Properties predicted by machine learning for real and hypothetical materials (not calculations).

| formula | space group | method | electron mass (along c) [m_e] |
|---|---|---|---|
| orthorhombic AgAlSiS4 | Imma, #74 | ML-r2SCAN | 0.5 |